# Properties predicted by machine learning for known or invented materials

With ML-r2SCAN+rVV10 with HSE06 band edges, we obtain for B1 LiH(100) contacted by face-centered cubic Al(110) (remark: this method failed a lab check) an electron barrier of 1.36 eV.
With ML-r2SCAN, we obtain for amorphous In58Ca26Zn10Ag6 oxide (remark: a learned potential made the glass) a static dielectric constant of 14.9.
With ML-HSE06, we obtain for Ac3Gd4GaC3Cl8 (space group P-3m1) an estimated band gap of 0.00 eV.
Calculations on a Ga(010) contact to monolayer GaSe with ML-r2SCAN+rVV10 with HSE06 band edges (remark: this method failed a lab check) yield an electron barrier of 1.03 eV.